ML estimates for possibly hypothetical materials (not first-principles results)

Crystal  Theory  Remark  Estimated Tauc optical gap [eV]
amorphous Ge0.37Te0.27Se0.36  ML-r2SCAN with HSE06's shift  a learned potential made the glass; this method failed a lab check  0.80